| Compound | Space group | Theory | Polaron binding energy for electrons [meV] |
|---|---|---|---|
| MgAl4SiP6 | P-421m | ML-r²SCAN | 20 |